{"formula": "Ca₂Pd₄GaSb₃(112) surface", "sg": "P4̄m2, #115", "xc": "ML-r2SCAN", "vacuum work function [eV]": 4.10}
{"formula": "Hf₃BP₂(010) surface", "sg": "Immm, #71", "xc": "ML-r2SCAN", "vacuum work function [eV]": 3.83}
{"formula": "La₂AgGa₃(112̄2) surface", "sg": "P3m1, #156", "xc": "ML-r2SCAN", "vacuum work function [eV]": 3.25}
{"formula": "Ti4Cu7Be", "sg": "P-3m1", "case": "(0001) surface", "xc": "ML-r2SCAN", "vacuum work function [eV]": 4.17}
{"formula": "CaLa₂Sb₂Te₃(011) surface", "sg": "Pm, #6", "xc": "ML-r2SCAN+rVV10", "vacuum work function [eV]": 4.33}
{"formula": "Ca6Pd5", "sg": "Immm", "case": "(121) surface", "xc": "ML-r2SCAN", "vacuum work function [eV]": 2.78}
{"formula": "La₂IrAu(011̄5) surface", "sg": "R3̄m, #166", "xc": "ML-r2SCAN+rVV10", "vacuum work function [eV]": 2.89}
{"formula": "LiBeBi", "sg": "P2/m", "case": "(110) surface", "xc": "ML-r2SCAN+D4", "vacuum work function [eV]": 3.83}
{"formula": "Y9Al3Co11Ge11", "sg": "R32", "case": "(11-20) surface", "xc": "ML-r2SCAN", "vacuum work function [eV]": 3.39}
{"formula": "La₂GeSi₂(150) surface", "sg": "Cmcm, #63", "xc": "ML-r2SCAN", "vacuum work function [eV]": 3.28}
{"formula": "Y₂Mg₃Al₁₁Sn(010) surface", "sg": "Pmc2₁, #26", "xc": "ML-LDA", "vacuum work function [eV]": 4.10}
{"formula": "Ba₄PdIn(111̄) surface", "sg": "C2/c, #15", "xc": "ML-r2SCAN", "vacuum work function [eV]": 2.31}